Predictions of a model fitted to DFT (not simulated directly).

Crystal & Symmetry & Method & Remark & Result \\
\hline
ZnTeRuPt$_{3}$O$_{14}$ & No. 64 & ML-r²SCAN+rVV10 & - & ΔE$_{f}$ -0.8 eV/atom \\
β-Ga$_{1.25}$Al$_{0.75}$O$_{3}$–β-Al$_{0.5}$In$_{0.25}$Ga$_{1.25}$O$_{3}$ heterointerface, (010) orientation, at the in-plane lattice constant of β-Al$_{0.5}$Ga$_{1.5}$O$_{3}$ & - & an ML model of a dielectric-dependent hybrid + spin-orbit coupling & this method failed a lab check & conduction band offset E$_{c}$(β-Al$_{0.5}$In$_{0.25}$Ga$_{1.25}$O$_{3}$) − E$_{c}$(β-Al$_{0.75}$Ga$_{1.25}$O$_{3}$) -0.6 eV \\